Machine-learning estimates, not calculations

zinc-blende ZnSe, Lu_Zn-Se_Zn complex
functional: ML-predicted HSE06
association energy for Lu_Zn(+1) + Se_Zn(+1) → Lu_Zn–Se_Zn(+2): -0.1 eV

polar orthorhombic HfO2, F interstitial immediately neighbouring a single C atom replacing O
functional: ML-estimated HSE06
binding energy (positive if they attract) (C_O(+1) + F_i(-1) → C_O–F_i(0)): 1.56 eV

BAs, mobile interstitial Y, q = +1, zinc-blende
functional: surrogate r2SCAN
rate-limiting migration barrier: 2.38 eV

ZnS (space group F-43m), migration of interstitial platinum, zinc-blende, charge +1
functional: ML-r2SCAN
migration enthalpy: 0.48 eV

diamond, Zn_C substitutional defect next to interstitial Li
functional: surrogate HSE06
remark: shallow levels aren't counted
transition level below conduction band (0/-1): 3.54 eV

tetragonal SrTiO3, nearest-neighbor pair of a V_Sr vacancy and a B_Ti substitution
functional: ML-predicted HSE06
fixed-charge binding energy (q = -1): 0.61 eV

rutile GeO2, one I atom in place of a host O atom next to Fe at an interstitial site
functional: estimated HSE06
energy released by the reaction I_O(+2) + Fe_i(+3) → I_O–Fe_i(+5): -1.44 eV

α-Al2O3, O interstitial as a nearest neighbour of F on the O sublattice
functional: ML-estimated HSE06
charge-conserving binding energy for F_O(+1) + O_i(0) → F_O–O_i(+1): 0.27 eV

4H-SiC (space group P63mc), one Se atom in place of a host C atom in the first coordination shell of a single Ni interstitial
functional: ML-predicted HSE06
remark: shallow levels aren't counted
ε(+2/+1) above the valence band maximum: 1.87 eV

bixbyite Sc2O3, complex of a Se atom occupying an O site and a F interstitial
functional: ML-estimated HSE06
remark: shallow levels aren't counted
ε(+5/+3) − E_V: 0.25 eV

wurtzite ZnO (space group P63mc), Si_Zn-Ni_i pair
functional: surrogate HSE06
association energy for Si_Zn(+2) + Ni_i(0) → Si_Zn–Ni_i(+2): -0.08 eV

Si2N2O (space group Cmc21), interstitial Cr diffusion, orthorhombic, charge 0
functional: estimated r2SCAN
rate-limiting migration barrier: 0.49 eV

InGaZnO4 (space group P2/m), one Hf atom in place of a host In atom paired with a single Mg atom replacing In at nearest-neighbour distance, an ordered alloy
functional: estimated HSE06
binding energy (positive if they attract) (Hf_In(+1) + Mg_In(-1) → Hf_In–Mg_In(0)): 0.44 eV

alpha-GaN, As_N-Si_N pair
functional: estimated HSE06
binding energy associated with As_N(+1) + Si_N(+1) → As_N–Si_N(+2): 1.33 eV

zircon, ZrSiO4, Y on Zr's site next to Zn on Zr's site
functional: surrogate HSE06
remark: shallow levels aren't counted
(-1/-2) level measured from the valence band maximum: 1.32 eV

monoclinic ZrO2, In on Zr's site next to Nb on Zr's site
functional: ML-estimated HSE06
remark: shallow levels aren't counted
transition level above valence band (-1/-2): 4.63 eV